Estimated by a model fitted to DFT

When an orthorhombic TiSi (210)/cubic LaTe (100) junction is calculated with ML-r2SCAN+rVV10, the ideal work of separation is 1.4 J m-2. When a stannite-type Ag2ZnSnS4 (001)/t-ZrO2 (001) junction is calculated with ML-r2SCAN+rVV10, the ideal work of separation is 0.4 J m-2. When an orthorhombic BaAg2 (121)/hexagonal YB2 (11-20) junction is calculated with ML-r2SCAN+rVV10, the ideal work of separation is 1.8 J m-2. When Sc (0001) on a Ta-terminated TaN (10−11) (tungsten carbide structure) substrate is calculated with ML-r2SCAN+rVV10 (remark: this method has passed no lab check, and failed one on pairs that react), the ideal work of separation is 3.7 J m-2. When a monoclinic TaAs2 (10-1)/TaN (10-10) (P-62m) junction is calculated with ML-r2SCAN+rVV10, the ideal work of separation is 2.3 J m-2. We ran ML-r2SCAN+rVV10 on a tetragonal TiAlN2 (001) [rock salt (100)]/tetragonal NbP (101) junction and found that its ideal work of separation is 2.1 J m-2. We ran ML-r2SCAN+rVV10 on a trigonal HfTe2 (0001)/tetragonal TaP (001) junction and found that its ideal work of separation is 1.9 J m-2. When CuZn (110) on a NbB (010) (CrB structure) substrate is calculated with ML-r2SCAN+rVV10 (remark: this method has passed no lab check, and failed one on pairs that react), the ideal work of separation is 3.4 J m-2. When a fcc Cu (111)/high-temperature hexagonal BaAl2O4 (0001) junction is calculated with ML-r2SCAN+rVV10 (remark: this method failed a lab check: work of separation), the ideal work of separation is 1.2 J m-2. When a monoclinic Ni3Sn4 (001)/cubic BaO (100) junction is calculated with ML-r2SCAN+rVV10 (remark: this method failed a lab check: work of separation), the ideal work of separation is 0.7 J m-2. When an orthorhombic Ni3B (010)/orthorhombic NbB (001) junction is calculated with ML-r2SCAN+rVV10, the ideal work of separation is 5.6 J m-2. We ran ML-r2SCAN+rVV10 on a cubic SiGe (110)/tetragonal Ba2ZrO4 (001) junction and found that its ideal work of separation is 0.6 J m-2. When a W5Si3-type V5Si3 (100)/B1 LuN (100) junction is calculated with ML-r2SCAN+rVV10 (remark: this method failed a lab check: work of separation), the ideal work of separation is 3.9 J m-2. When Pm-3m CsCl(110) on F-43m SiGe(110) is calculated with ML-r2SCAN+rVV10, the ideal work of separation is 0.3 J m-2. We ran ML-r2SCAN+rVV10 on a monoclinic Pt3Si (10-1)/cubic ZrOS (110) junction (remark: this method failed a lab check: work of separation) and found that its ideal work of separation is 1.6 J m-2. We ran ML-r2SCAN+rVV10 on a cubic GaAs (110)/tetragonal Ba2CaWO6 (101) junction and found that its ideal work of separation is 0.5 J m-2. We ran ML-r2SCAN+rVV10 on a hexagonal TaB2 (10-12)/hexagonal TiB2 (10-12) junction and found that its ideal work of separation is 7.2 J m-2. When a rhombohedral LiPb (10-11)/tetragonal K2PtCl4 (201) junction is calculated with ML-r2SCAN+rVV10 (remark: this method failed a lab check: work of separation), the ideal work of separation is 0.7 J m-2. We ran ML-r2SCAN+rVV10 on an orthorhombic WP2 (010)/tetragonal TiAl (101) junction and found that its ideal work of separation is 2.9 J m-2. We ran ML-r2SCAN+rVV10 on Ag (001) on a K-terminated KMgF3 (001) (cubic perovskite structure) substrate (remark: this method failed a lab check: a work of adhesion's change between two substrates) and found that its ideal work of separation is 0.3 J m-2. We ran ML-r2SCAN+rVV10 on a t-HfO2 (101)/trigonal Mg3Nb6O11 (0001) junction and found that its ideal work of separation is 1.5 J m-2. When Fm-3m CoSi2(111) on I4/mmm Mn2Au(001) is calculated with ML-r2SCAN+rVV10, the ideal work of separation is 3.3 J m-2. When a cubic PdCu3 (110)/hexagonal ZnO (11-20) junction is calculated with ML-r2SCAN+rVV10 (remark: this method failed a lab check: work of separation), the ideal work of separation is 1.6 J m-2. When a trigonal HfTe2 (0001)/orthorhombic Ba3P4 (010) junction is calculated with ML-r2SCAN+rVV10 (remark: this method failed a lab check: work of separation), the ideal work of separation is 0.5 J m-2.